# Approximate values from a learned model for possibly hypothetical materials (not calculations)

Calculations on Zr9Si2Pd3Se4 (R-3m) with ML-r2SCAN meta-GGA yield an interband ε2 at 2 eV of 15.1.